Estimated by a model fitted to DFT

tetragonal Bi₂O₂Se(101) deposited on wurtz-kesterite Ag₂ZnSiS₄(010) was studied in estimated r²SCAN+rVV10, where its work of separation equals 0.6 J/m².
tetragonal CdSnAs₂(110) deposited on tetragonal InGaAs₂(100) [zincblende (110)] was studied in estimated r²SCAN+rVV10, where its work of separation equals 1.4 J/m².